Predictions of a model fitted to DFT for known or invented materials:

We ran ML-r2SCAN shifted to the HSE06 gap on BeK₂GeSe₄ (I4̄) and found that its refractive index at 589 nm (across c) is 2.48.